Estimates, from a fitted model

Columns: ML-estimated longitudinal sound velocity [m/s]; ML-estimated atomic volume [Å^3]; ML-estimated thermal conductivity [W/(m K)]
Ba0.42Ni4Sb9Sn3: 4208, 23, 14.6
BaS0.75Se0.25O4: 4227, 14.8, 1.85
ScH3: 8240, 7.7, 12.3
Ge1 Sb2 Zn1: 4104, 28, 7.4
LuNi0.91Co0.09Sb: 4469, 20, 3.09
NaFe0.28Cu0.72As: 3903, 19.4, 2.15
Dy0.04Er0.96: 3073, 31, 9.2
C1 Hg4 Si2 Zr2: 3903, 18.2, 13.3
Ce1 Ho2 In2 Pt2: 3609, 23, 9.5
Cd2 Hg2 Mn1 Te5 (I-4m2): 2887, 32, 0.69
Hf0.8Ta0.2H: 4535, 11.6, 27.0
Co1 Nb1 Sb1: 5324, 17.3, 10.4
Cr0.53Te0.47: 3742, 21, 4.68
InP0.8Sb0.2: 4547, 27, 9.1
As1 Sc3: 5782, 21, 3.28
GaH3: 3400, 13.2, 6.0
LaCu0.679Ag0.291Sb2: 3846, 25, 17.3
Cs4 Rb1 S3: 2483, 39, 0.61
Mg2Si0.4356Sn0.55Bi0.01Ir0.0044: 5766, 24, 3.56
Ca2ZnSb2 (P63/mmc): 4076, 28, 1.50
Co2.97Zn1.01N0.19S0.76O0.07 (Pm-3m): 5750, 12.0, 5.4
Cr2Al0.95Sc0.05C: 7316, 11.3, 15.2
Ba0.8Sr0.2Ti4O9: 6925, 11.8, 1.85